Surrogate-model predictions

We ran ML-r²SCAN+rVV10 on Cmcm SrSn(010) on P63/mmc AgCoO2(0001) (remark: this method failed a lab check: work of separation) and found that its work of separation W_sep is 1.98 J/m^2.

When Bi(0001) (R-3m)/LaAlO3(01-12) (R-3c) is calculated with ML-r²SCAN+rVV10 (remark: this method failed a lab check: work of separation), the work of separation W_sep is 0.58 J/m^2.

We ran ML-r²SCAN+rVV10 on CaHBr(001) (P4/nmm)/NaCl(100) (Fm-3m) and found that its work of separation W_sep is 0.34 J/m^2.

When MoN(11-20) (P63mc)/Hf3Al3C5(0001) (P63/mmc) is calculated with ML-r²SCAN+rVV10, the work of separation W_sep is 3.52 J/m^2.

We ran ML-r²SCAN+rVV10 on TiAl(101) on Li3PO4(110) (lithiophosphate structure) (remark: this method failed a lab check: a work of adhesion's change between two substrates) and found that its work of separation W_sep is 0.74 J/m^2.

When TiN(100) (Fm-3m)/LaRu2(111) (Fd-3m) is calculated with ML-r²SCAN+rVV10, the work of separation W_sep is 1.64 J/m^2.

When Im-3m Mo(110) on P6/mmm FeSn(0001) is calculated with ML-r²SCAN+rVV10, the work of separation W_sep is 4.58 J/m^2.

When Ni(110) (Fm-3m)/TaSb2(10-1) (C2/m) is calculated with ML-r²SCAN+rVV10, the work of separation W_sep is 2.45 J/m^2.

When I4/mcm V5Si3(101) on Pm-3m RuAl(100) is calculated with ML-r²SCAN+rVV10, the work of separation W_sep is 5.67 J/m^2.

We ran ML-r²SCAN+rVV10 on Pd(111) (Fm-3m)/TaMoN(001) (P4/nmm) and found that its work of separation W_sep is 2.9 J/m^2.

When Pm-3m ErMg(111) on Pm-3m HoTl(111) is calculated with ML-r²SCAN+rVV10, the work of separation W_sep is 2.65 J/m^2.

We ran ML-r²SCAN+rVV10 on the Re(0001)/anti-CdI2-structured Ta2C(01−12) interface (remark: this method has passed no lab check, and failed one on pairs that react) and found that its work of separation W_sep is 4.36 J/m^2.

We ran ML-r²SCAN+rVV10 on ThIr5(0001) (P6/mmm)/TiS2(0001) (P-3m1) (remark: this method failed a lab check: work of separation) and found that its work of separation W_sep is 2.24 J/m^2.

We ran ML-r²SCAN+rVV10 on P63/mmc Lu(0001) on Pnma Mg2SiO4(100) (remark: this method failed a lab check: work of separation) and found that its work of separation W_sep is 1.49 J/m^2.

When Ni3N(11-21) (P6322)/CuSe2(010) (Pnnm) is calculated with ML-r²SCAN+rVV10, the work of separation W_sep is 1.88 J/m^2.

When Cu(001) on MoC(10−10) (tungsten carbide structure) is calculated with ML-r²SCAN+rVV10 (remark: this method has passed no lab check, and failed one on pairs that react), the work of separation W_sep is 3.77 J/m^2.